Output of a DFT surrogate for possibly hypothetical materials (not calculations).

When H at an interstitial site in monoclinic Ba5MgTe6 (barium magnesium telluride) (No. 12) (under the most favorable growth conditions for the defect) is calculated with ML-r²SCAN+rVV10 with HSE06 band edges (remark: further charges may be stable), the defect formation energy E^f for a mid-gap Fermi level is 1.61 eV.
We ran ML-r²SCAN on the (110) surface of CaPb2PtO5 (P4/mbm) (from the bulk band edges) and found that its ionization potential is 3.81 eV.
When Sc migration by the interstitial mechanism in Sc3TeRu (Pm-3m) (path: the easiest) is calculated with ML-r²SCAN on a learned potential's paths, the migration energy barrier is 0.54 eV.
When a neutral La monovacancy in rhombohedral YLaSbTe (No. 160) (lanthanum chemical potential at its upper limit) is calculated with ML-r²SCAN+rVV10, the ΔE_f is 2.93 eV.
When Sr3La3AgGe4Au (Pnma) is calculated with ML-GGA-PBEsol, the bulk modulus K is 53 GPa.
When the Sr0.5Ba0.5TiO3/AgNbO3 interface, (001) orientation, at the in-plane lattice constant of PbSnO3 is calculated with an ML model of a dielectric-dependent hybrid + SOC (remark: this method failed a lab check), the conduction band offset ΔE_c (positive if lower in Ba0.5Sr0.5TiO3) is -0.46 eV.
We ran ML-r²SCAN on SnBa deposited on Al2O3 (remark: a learned potential made the glass; this method failed a lab check) and found that its EWF is 3.27 eV.
When Sr3SnS4 (I-43m) is calculated with ML-r²SCAN, the ion-clamped dielectric constant is 5.84.
We ran ML-r²SCAN on the (001) facet of orthorhombic intermetallic Ti6CoZn5 (No. 71) and found that its surface energy per unit area is 1.92 J/m².
We ran ML-r²SCAN with HSE06 band edges on the SrGe/AlGaN2(0001) interface (remark: this method failed a lab check) and found that its n-type SBH is 0.75 eV.
We ran ML-HSE on triclinic Ta2K2SiPoO10 (No. 2) and found that its predicted band gap is 4.56 eV.
We ran ML-r²SCAN+U and HSE06 on orthorhombic CoHPO3·H2O (No. 31) and found that its static ε_r is 5.65.